Learned estimates of DFT results for materials that may not exist

[ML-DFT (r2SCAN)] Ca2Ge2Ir in P4/mbm: lowest plasmon energy = 15 eV
[ML-DFT (r2SCAN)] In3NiSr in Cmmm: lowest plasmon energy = 12 eV
[ML-DFT (r2SCAN)] Ga4Mg2Pd3 in P-1: lowest plasmon energy = 14 eV
[ML-DFT (r2SCAN)] Zr8Co3NiAu4 in P4/mmm: lowest plasmon energy = 14 eV
[ML-DFT (r2SCAN)] AlMg5YZn10 in P-31m: lowest plasmon energy = 12 eV
[ML-DFT (r2SCAN)] V6CrRh in Cmmm: lowest plasmon energy = 10 eV
[ML-DFT (r2SCAN)] F3Pt3Ge in Cmcm: lowest plasmon energy = 8 eV
[ML-DFT (r2SCAN)] Pt2Rh7 in P-31m: lowest plasmon energy = 9 eV
[ML-DFT (r2SCAN)] As4BaPd8 in I4/m: lowest plasmon energy = 13 eV
[ML-DFT (r2SCAN)] TiPt3Al2 in P-3m1: lowest plasmon energy = 18 eV
[ML-DFT (r2SCAN)] LaPdSi3 in I4mm: lowest plasmon energy = 15 eV
[ML-DFT (r2SCAN)] HfZrCSe in P63mc: lowest plasmon energy = 21 eV
[ML-DFT (r2SCAN)] V2CTe2 in P-3m1: lowest plasmon energy = 18 eV
[ML-r2SCAN+rVV10] Ba2InLa in R3m: lowest plasmon energy = 9 eV
[ML-DFT (r2SCAN)] LaAu2AlSn in P4/nmm: lowest plasmon energy = 12 eV
[ML-DFT (r2SCAN)] CaRh4Y in F-43m: lowest plasmon energy = 9 eV
[ML-DFT (r2SCAN)] GaInPd in P4/mbm: lowest plasmon energy = 13 eV
[ML-DFT (r2SCAN)] Be3Al8Zn16Pt21 in R3m: lowest plasmon energy = 17 eV
[ML-DFT (r2SCAN)] Mn5Ta6 in C2/m: lowest plasmon energy = 22 eV
[ML-DFT (r2SCAN)] Ag9In5Mg6Ta6Zr3 in P4/mmm: lowest plasmon energy = 13 eV
[ML-r2SCAN+rVV10] SeSnTe2Y4 in P2/m: lowest plasmon energy = 16 eV
[ML-DFT (r2SCAN)] Bi2InO6Pd in Fm-3m: lowest plasmon energy = 2 eV
[ML-DFT (r2SCAN)] CaMgPtIn in Amm2: lowest plasmon energy = 11 eV
[ML-DFT (r2SCAN)] CuHf4Ni3 in I4/mmm: lowest plasmon energy = 15 eV